Estimated by a model fitted to DFT

Q: What does surrogate r2SCAN+rVV10 give for hexagonal NiSb (10-11) on a cubic LaPt2 (100) substrate?
A: The interface separation energy is 2.61 J/m².

Q: What does surrogate r2SCAN+rVV10 give for tetragonal YSi2 (101) on a cubic ScPdSb (110) substrate (remark: this method failed a lab check: work of separation)?
A: The interface separation energy is 1.87 J/m².

Q: What does surrogate r2SCAN+rVV10 give for cubic Cu3Au (110) on a hexagonal WB2 (0001) substrate?
A: The interface separation energy is 4.04 J/m².

Q: What does surrogate r2SCAN+rVV10 give for tetragonal Pt3Ge (211) on a cubic TbHg (110) substrate?
A: The interface separation energy is 3.32 J/m².

Q: What does surrogate r2SCAN+rVV10 give for tetragonal Ti2N (110) on a stannite Cu2CdSnTe4 (101) substrate (remark: this method failed a lab check: work of separation)?
A: The interface separation energy is 3.26 J/m².

Q: What does surrogate r2SCAN+rVV10 give for oP10-CrB4 (101) on a cubic CeO2 (110) substrate (remark: this method failed a lab check: work of separation)?
A: The interface separation energy is 1.61 J/m².

Task: estimate the surrogate r2SCAN+rVV10 result for antifluorite Ir2P (110) on a pyroxene-type BiGaO3 (001) substrate (remark: this method failed a lab check: work of separation).
Answer: interface separation energy 1.08 J/m²

Task: estimate the surrogate r2SCAN+rVV10 result for tetragonal TaP (103) on a rhombohedral IrF3 (10-14) substrate (remark: this method failed a lab check: work of separation).
Answer: interface separation energy 2.6 J/m²

Task: estimate the surrogate r2SCAN+rVV10 result for orthorhombic Pt2Ge3 (100) on a tetragonal Sr2ZnN2 (110) substrate (remark: this method failed a lab check: work of separation).
Answer: interface separation energy 1.81 J/m²

Task: estimate the surrogate r2SCAN+rVV10 result for orthorhombic Ta3S2 (010) on an orthorhombic KAuO2 (011) substrate (remark: this method failed a lab check: work of separation).
Answer: interface separation energy 0.38 J/m²

Task: estimate the surrogate r2SCAN+rVV10 result for Fm-3m LaMg3(111) on I4/mcm V5Si3(110).
Answer: interface separation energy 2.87 J/m²

Q: What does surrogate r2SCAN+rVV10 give for Ti(0001) on MoB(110) (α-MoB structure) (remark: this method has passed no lab check, and failed one on pairs that react)?
A: The work of interfacial separation per unit area is 4.92 J/m².